Estimated by a model fitted to DFT

ML-HSE06 predicts that the (Be_Ga + Re_Ga) complex in gallium arsenide has a binding energy Eb (> 0 is attractive) for Be_Ga (q = -1) + Re_Ga (q = 0) -> (Be_Ga-Re_Ga) (q = -1) of 0.03 eV.
ML-HSE06 predicts that Mg on Hf's site next to Ni on Hf's site in monoclinic HfO2 in P21/c has a binding energy Eb (> 0 is attractive) for Mg_Hf (q = 0) + Ni_Hf (q = 0) -> (Mg_Hf-Ni_Hf) (q = 0) of 1 eV.